According to ML-r2SCAN meta-GGA, the (312) surface of Mg4Cd11ZnSe16 in I-42m has a surface energy per unit area of 0.5 J/m^2. According to ML-HSE06 hybrid DFT, LaHSe in No. 42 has a predicted E_gap of 2.6 eV.